A fitted model's guesses for possibly hypothetical materials:

When a (110)-oriented surface of LaSc2Pd9 [#123] is calculated with ML-r2SCAN, the electron work function is 3.9 eV. We ran ML-r²SCAN+rVV10 with HSE06 band edges on Pd4Se(110) [P-421c]/YPtSb(110) [F-43m] (remark: this method failed a lab check) and found that its φ_Bn is 0.8 eV. We ran ML-r2SCAN on Mn3Cd9N4 [#25] and found that its resistivity ρ at 300 K is 32 uOhm cm. When TlInO2 [#122] is calculated with ML-r2SCAN, the hole effective mass m_h* is 1.5 m_0. When a (11-20)-oriented surface of Ta6Sn3C4 [#162] is calculated with ML-r²SCAN+rVV10, the electron work function is 4.0 eV. We ran ML-r2SCAN on Fe4Ru [#87] and found that its formation enthalpy is 0.0 eV atom⁻¹. We ran ML-HSE06 on glassy Ta–Y–Si–Sc–O–N (16.9 at.% Ta, 9.9 at.% Y, 8.4 at.% Si, 1.5 at.% Sc, 38 at.% O and 25.3 at.% N) (remark: a learned potential made the glass) and found that its estimated band gap including tail states is 3.5 eV. When a film of largely disordered Al3Tl on a-HfO2 is calculated with ML-r2SCAN (remark: a learned potential made the glass), the W_sep (unrelaxed) is 1.7 J/m^2.